Properties predicted by machine learning for possibly hypothetical materials.

Ga₂HfMg in P4/mmm was studied in ML-DFT-r2SCAN, where its shear modulus equals 64 GPa.

Within ML-DFT-r2SCAN, Zn₂Ca₃Si₄ in C2/m is found to have a shear modulus of 48.8 GPa.

Y2CdTi2S7 in C2/m was studied in ML-DFT-PBEsol, where its shear modulus equals 34.7 GPa.

Nb2Ga21Co4B11 in Fmmm was studied in ML-DFT-r2SCAN, where its shear modulus equals 72 GPa.